Estimated by a model fitted to DFT

polar orthorhombic HfO2, Ru_i with charge +1 | ML-estimated r2SCAN | kinetic barrier to long-range diffusion: 2.44 eV
4H-SiC, single In atom replacing Si immediately neighbouring Na substituting for C | ML-predicted HSE06 | energy released by the reaction In_Si(-1) + Na_C(-1) → In_Si–Na_C(-2): 0.32 eV
Al2O3, Sb(i) in charge state 0, θ-phase | estimated r2SCAN | migration barrier: 0.27 eV